Output of a DFT surrogate for possibly hypothetical materials (not first-principles results)

Calculations on the (102) facet of ScNb2Rh9 [#123] with ML-r2SCAN meta-GGA yield a surface energy of 2.59 J/m2.